Machine-learning estimates for known or invented materials (not first-principles results)

Crystal; Symmetry; Case; Method; Result
Ba9Ca4Zn5O18; P-1; -; ML-r²SCAN; mh* 6.6 m_e
CaBeGe2N4; Pc; carriers: holes; ML-HSE06 with spin-orbit coupling where it matters, averaged at 300 K, over all directions; HSE06 mean hole effective mass mh* 1.73 m_e
N8H14S4; P-1; -; ML-r2SCAN+rVV10; mh* 5.5 m_e
Ba3(AlH4)3(AlO3); Cmc2_1; -; ML-r²SCAN; mh* 2.24 m_e
NaTl2Sc3F12; R-3m; -; ML-r²SCAN; mh* 8.9 m_e
ScGaWO6; P-31c; -; ML-r²SCAN; mh* 3.18 m_e
Zr3Ti4IrO16; C2/m; -; ML-r²SCAN; mh* 4.7 m_e
KAs; P2_12_12_1; -; ML-r²SCAN; mh* 1.32 m_e
Mo2H21C18N6; P-1; -; ML-r2SCAN+rVV10; mh* 12.0 m_e
Ca2TePb2WO12; P-3; -; ML-r²SCAN; mh* 7.0 m_e
CsK2Au3P2; R-3m; -; ML-r2SCAN+rVV10; mh* 0.60 m_e
Ba5Y8Cu4O21; I4/m; -; ML-r2SCAN+U; mh* 8.1 m_e
Ba2Ge2Se5; P2_1/c; -; ML-r2SCAN+rVV10; mh* 1.58 m_e
Cs3PbHg2F9; P-3m1; -; ML-r²SCAN; mh* 0.84 m_e
CaPm30N30S; R-3; -; ML-r²SCAN; mh* 0.63 m_e
Cu2ZnSiS4; Pmn2_1; -; ML-r²SCAN; mh* 1.04 m_e
KNaCaMgO4; P-3m1; -; ML-r2SCAN+rVV10, averaged at 300 K; average hole effective mass 3.6 m_e
Na3Er2IrS6; C2/m; -; ML-r²SCAN; mh* 1.62 m_e
Lu2CoAlO6; P2_1/c; -; ML-r2SCAN+U; mh* 5.4 m_e
MgInCl3; P6_3/mmc; -; ML-r2SCAN+rVV10; mh* 1.68 m_e
BaCu4Se3; Cmcm; -; ML-r²SCAN; mh* 0.48 m_e
ordered CdSe0.25S0.75; I-42m; -; ML-r2SCAN+rVV10; mh* 0.89 m_e
B13N11; C2/m; -; ML-r²SCAN; mh* 1.03 m_e
Sc2SnO5; P63/mmc; -; ML-r2SCAN+rVV10; mh* 2.12 m_e
RbICl6; C2/m; -; ML-r2SCAN+rVV10; mh* 2.13 m_e
Sr2MnZnSe4; P6_3mc; -; ML-r2SCAN+rVV10; mh* 1.42 m_e
Mn4Fe2SbO10; C2/c; -; ML-r2SCAN+U; mh* 4.9 m_e
Rb8InI6Br3Cl4; P-1; -; ML-r2SCAN+rVV10; mh* 7.2 m_e
MgCoCrSe4; Imma; -; ML-r²SCAN; mh* 1.68 m_e
ZnCdGe2P4; I-4; -; ML-r²SCAN; mh* 0.40 m_e
SrLaOsYO6; Pc; -; ML-r2SCAN+U; mh* 5.4 m_e
Mg(VO)2(AlO4)2·4H2O; I4/m; -; ML-r2SCAN+U; mh* 4.7 m_e